Neural-network predictions for materials that may not exist.

compound & symmetry & theory & permittivity at 633 nm (ε2) \\
\hline
rhombohedral Au4 Ca1 Sr1 Zn2 & R$\bar{3}$m, no. 166 & ML-DFT (r2SCAN) & 9 \\
tetragonal Ag2 Cr14 Te9 & I4/m, no. 87 & ML-DFT (r2SCAN) & 12 \\
TiTaIrAu & P4mm & ML-DFT (r2SCAN) & 24 \\
tetragonal Ba6 Ca12 Ir2 Rh1 & P4/mmm, no. 123 & ML-DFT (r2SCAN) & 9 \\
orthorhombic Bi3 In1 & Pmm2, no. 25 & ML-r2SCAN+rVV10 & 26 \\
monoclinic P2 Ti5 & C2/c, no. 15 & ML-DFT (r2SCAN) & 22 \\
tetragonal Co2 Mo1 Zn1 & P4/mmm, no. 123 & ML-DFT (r2SCAN) & 28 \\
orthorhombic Co2 In1 Lu6 & Immm, no. 71 & ML-DFT (r2SCAN) & 21 \\
orthorhombic Ca1 Co1 Ga2 Hf1 & Cmcm, no. 63 & ML-DFT (r2SCAN) & 20 \\
rhombohedral Ca1 Pt9 Sr2 & R$\bar{3}$m, no. 166 & ML-DFT (r2SCAN) & 23 \\
Ta18AgP2Pt6 & Aem2 & ML-DFT (r2SCAN) & 31 \\
Sr2Cu3Sn5 & Ibam & ML-DFT (r2SCAN) & 20 \\
cubic Dy1 Ni4 Te1 & F$\bar{4}$3m, no. 216 & ML-DFT (r2SCAN) & 24 \\
cubic C4 Na9 Pt4 Ti3 & Im$\bar{3}$m, no. 229 & ML-DFT (r2SCAN) & 10 \\
cubic Rh13 Sc1 & Fm$\bar{3}$c, no. 226 & ML-DFT (r2SCAN) & 28 \\
trigonal Cu2 Sb1 Zn1 & P$\bar{3}$m1, no. 164 & ML-DFT (r2SCAN) & 25 \\